# A fitted model's guesses

NbB(010)–Ir(001) interface | ML-r²SCAN+rVV10 (remark: this method failed a lab check) | work of separation 5.8 J m-2
(001)-oriented MnVO4 surface [Pnma] | ML-r²SCAN+U | ionization potential (IP) 7.4 eV
cobalt tetrafluoride [P21/c] | ML-r²SCAN+rVV10 (remark: without LO-TO splitting) | highest optical phonon frequency at Γ 735 cm^-1
BP(110)–Rh(111) interface | ML-r²SCAN+rVV10 with HSE06 band edges | n-type Schottky barrier height 1.5 eV
amorphous La0.8Ti0.2O1.37N0.15–4H-SiC interface | ML-r²SCAN with hybrid band edges (remark: a learned potential made the glass; this method failed a lab check) | electron barrier height 0.2 eV
(100)-oriented BiPtS3 surface [C2/m] | ML-r²SCAN+rVV10 | surface energy σ 0.3 J m-2
niobium [Im-3m], dilute As impurity | ML-r²SCAN | enthalpy of solution from the pure element -1.2 eV
amorphous Si80Y11Ca9 oxynitride with 57% N | ML-r²SCAN+rVV10 (remark: a learned potential made the glass) | Young's modulus of elasticity 150 GPa